Y2Te2IrPdS4 (space group Pnma, No. 62) by ML-r2SCAN meta-GGA => zero-point energy (ZPE) 33.0 meV/atom
ScSb3Te3S3 (space group C2) by ML-r2SCAN meta-GGA => zero-point energy (ZPE) 25.0 meV/atom